Predictions of a model fitted to DFT for known or invented materials (not simulated directly)

ML-r²SCAN predicts that intermetallic Cu₇Zn₄Al (P1̄) has a predicted Eg of 0.00 eV.